ML estimates for known or invented materials (not calculations).

According to ML-r²SCAN, FeGa2Al in I4/mmm has an imaginary relative permittivity (2nk) at 633 nm of 22.1.
According to ML-r²SCAN, SrLa$_2$Ga$_2$Sb$_4$Rh$_6$ in #107 has an imaginary relative permittivity (2nk) at 633 nm of 16.3.
According to ML-r²SCAN, Ti$_2$NiPt in #123 has an imaginary relative permittivity (2nk) at 633 nm of 17.5.
According to ML-r²SCAN, NdVSnRu in I4mm has an imaginary relative permittivity (2nk) at 633 nm of 21.9.
According to ML-r²SCAN, Ba$_2$Pd$_6$GeSb in #12 has an imaginary relative permittivity (2nk) at 633 nm of 16.9.
At the ML-r²SCAN level, TiAgPt in #194 shows an imaginary relative permittivity (2nk) at 633 nm of 20.5.
At the ML-r²SCAN level, Rh$_2$AuIn in #123 shows an imaginary relative permittivity (2nk) at 633 nm of 21.0.
At the ML-r²SCAN level, Ca$_2$PdZn$_4$Ge$_3$ in #115 shows an imaginary relative permittivity (2nk) at 633 nm of 16.6.
At the ML-r²SCAN level, YbNi$_4$As$_2$ in #136 shows an imaginary relative permittivity (2nk) at 633 nm of 14.5.
According to ML-r²SCAN, ordered Sr$_{1.5}$Ca$_{0.5}$Cu$_3$Ga$_2$ in #166 has an imaginary relative permittivity (2nk) at 633 nm of 10.7.
According to ML-r²SCAN, Nb3MoGa4 in Pmn21 has an imaginary relative permittivity (2nk) at 633 nm of 22.2.
According to ML-r²SCAN, LiPt$_2$As$_2$ in #12 has an imaginary relative permittivity (2nk) at 633 nm of 16.7.
At the ML-r²SCAN level, YAg$_5$Cu$_2$ in #121 shows an imaginary relative permittivity (2nk) at 633 nm of 13.0.
At the ML-r²SCAN level, B$_3$Ru$_2$ in #167 shows an imaginary relative permittivity (2nk) at 633 nm of 16.2.
According to ML-r2SCAN+rVV10, SrPdSb2 in Fmm2 has an imaginary relative permittivity (2nk) at 633 nm of 10.7.
At the ML-r²SCAN level, Ca$_2$CuIn in #99 shows an imaginary relative permittivity (2nk) at 633 nm of 8.7.
At the ML-r²SCAN level, Sr$_{12}$MgAl$_9$Cu$_6$Au$_2$ in #12 shows an imaginary relative permittivity (2nk) at 633 nm of 13.4.
According to ML-r²SCAN, Ta$_3$Nb$_4$Mo$_4$ in #12 has an imaginary relative permittivity (2nk) at 633 nm of 25.2.
At the ML-r²SCAN level, Ca2Ag6In in P-3m1 shows an imaginary relative permittivity (2nk) at 633 nm of 10.1.
According to ML-r²SCAN, CrAs$_5$Zn in #123 has an imaginary relative permittivity (2nk) at 633 nm of 20.5.
According to ML-r²SCAN, Ni$_3$AuGe$_4$ in #6 has an imaginary relative permittivity (2nk) at 633 nm of 25.1.
According to ML-r²SCAN, SrCoGeAl in #216 has an imaginary relative permittivity (2nk) at 633 nm of 12.9.
According to ML-r2SCAN+rVV10, BaNiBi2 in Cmcm has an imaginary relative permittivity (2nk) at 633 nm of 13.3.
According to ML-r²SCAN, Ba$_3$Ir$_7$In$_2$ in #166 has an imaginary relative permittivity (2nk) at 633 nm of 24.7.
According to ML-r²SCAN, ZrPt$_{12}$In$_3$ in #123 has an imaginary relative permittivity (2nk) at 633 nm of 39.0.
At the ML-r²SCAN level, ZrAg$_2$Pd$_6$Ru$_3$ in #194 shows an imaginary relative permittivity (2nk) at 633 nm of 27.4.
At the ML-r²SCAN level, Rh5PtIn2 in Pbam shows an imaginary relative permittivity (2nk) at 633 nm of 26.5.
At the ML-r²SCAN level, Ti$_2$GaGe$_2$ in #127 shows an imaginary relative permittivity (2nk) at 633 nm of 23.6.
At the ML-r2SCAN+rVV10 level, ordered ScP$_{0.5}$Sb$_{0.25}$As$_{0.25}$ in #10 shows an imaginary relative permittivity (2nk) at 633 nm of 13.3.
According to ML-r²SCAN, Ca$_6$AlZn$_4$B in #164 has an imaginary relative permittivity (2nk) at 633 nm of 9.4.
At the ML-r²SCAN level, ordered ZrAg$_2$In$_{0.5}$Al$_{0.5}$ in #164 shows an imaginary relative permittivity (2nk) at 633 nm of 19.7.
At the ML-r²SCAN level, Mg4MnN in C2/c shows an imaginary relative permittivity (2nk) at 633 nm of 16.1.